Surrogate-model predictions

compound & method & work of separation [J m-2] \\
\hline
Sc₃InN(100) [Pm-3m]/Nb₅Si₃(100) [I4/mcm] & estimated r²SCAN+rVV10 & 3.02 \\
RuO₂(100) [P4₂/mnm]/NbN(100) [Fm-3m] & estimated r²SCAN+rVV10 & 3.15 \\